Machine-learning estimates, not calculations

compound & method & remark & work of separation [J/m²] \\
\hline
tetragonal CoGa3(001) deposited on cubic V(100) & estimated r²SCAN+rVV10 & - & 4.03 \\
cubic CsCl(110) deposited on rhombohedral RbTbS2(10-14) & estimated r²SCAN+rVV10 & - & 0.4 \\
Pm-3m TiRe(110) on P63mc BeO(10-10) & estimated r²SCAN+rVV10 & this method failed a lab check: work of separation & 1.75 \\
trigonal Ac2O3(0001) deposited on orthorhombic Ag2BaSnS4(010) & estimated r²SCAN+rVV10 & - & 0.86 \\
MoSi2(110)/AgMg(110) interface & estimated r²SCAN+rVV10 & this method has passed no lab check, and failed one on pairs that react & 2.2 \\
tetragonal CoGa3(111) deposited on tetragonal Mo2N(100) & estimated r²SCAN+rVV10 & - & 2.88 \\
Imma BaAg2(011) on P213 CoSi(100) & estimated r²SCAN+rVV10 & - & 1.79 \\
W(111) [Pm-3n] deposited on cubic Bi2Ru2O7(111) & estimated r²SCAN+rVV10 & - & 4.34 \\
cubic TiIr3(111) deposited on orthorhombic YFeO3(110) & estimated r²SCAN+rVV10 & this method failed a lab check: work of separation & 2.48 \\
La2O3(0001)/AgMg(110) interface & estimated r²SCAN+rVV10 & this method failed a lab check: a work of adhesion's change between two substrates & 1.01 \\
Si-terminated RuSi(111)/Sc(0001) interface & estimated r²SCAN+rVV10 & this method has passed no lab check, and failed one on pairs that react & 3.86 \\
hexagonal WC(11-20) deposited on rhombohedral AlF3(10-14) & estimated r²SCAN+rVV10 & this method failed a lab check: work of separation & 1.42 \\
hexagonal YCu5(0001) deposited on cubic TbHg(111) & estimated r²SCAN+rVV10 & - & 2.74 \\
Hf(0001) on GaPO4(01−12) (berlinite structure) & estimated r²SCAN+rVV10 & this method failed a lab check: a work of adhesion's change between two substrates & 2.59 \\
hexagonal Hf(10-11) deposited on rhombohedral Ni3Se2(10-11) & estimated r²SCAN+rVV10 & - & 3.27 \\
orthorhombic Ga(001) deposited on hexagonal NbN(10-11) & estimated r²SCAN+rVV10 & - & 2.87 \\
Fe(110) on PdCoO2(01−11) (delafossite structure) & estimated r²SCAN+rVV10 & this method has passed no lab check, and failed one on pairs that react & 3.17 \\
cubic V3Ge(100) deposited on tetragonal Ta4N5(001) & estimated r²SCAN+rVV10 & - & 3.39 \\
cubic Cs(110) deposited on cubic Rh2P(111) & estimated r²SCAN+rVV10 & - & 1.08 \\
Fd-3m LaRh2(110) on F-43m GaAs(100) & estimated r²SCAN+rVV10 & this method failed a lab check: work of separation & 2.76 \\
Al(111) on BeAl2O4(101) (olivine structure) & estimated r²SCAN+rVV10 & this method failed a lab check: a work of adhesion's change between two substrates & 1.14 \\
cubic YAg(111) deposited on trigonal SnSe2(0001) & estimated r²SCAN+rVV10 & this method failed a lab check: work of separation & 3.93 \\
orthorhombic LaInO3(001) deposited on orthorhombic LaLuO3(100) & estimated r²SCAN+rVV10 & - & 2.59 \\
Fm-3m LiH(100) on F-43m VFeSb(100) & estimated r²SCAN+rVV10 & - & 1.29 \\